Approximate values from a learned model for possibly hypothetical materials:

Y5Sn3 on ZnO(0001)
functional: ML-r²SCAN with HSE06 band edges
remark: this method failed a lab check
electron barrier: -0.50 eV

scandium monoselenide deposited on Ga<sub>2</sub>AsSb(001)
functional: ML-r²SCAN with HSE06 band edges
remark: this method failed a lab check
electron barrier: 0.17 eV

YZn<sub>12</sub> deposited on germanium(110)
functional: ML-r²SCAN with HSE06 band edges
remark: this method failed a lab check
electron barrier: 0.50 eV

Nb<sub>4</sub>N<sub>5</sub> deposited on diamond(001)
functional: ML-r²SCAN with HSE06 band edges
remark: this method failed a lab check
electron barrier: 4.26 eV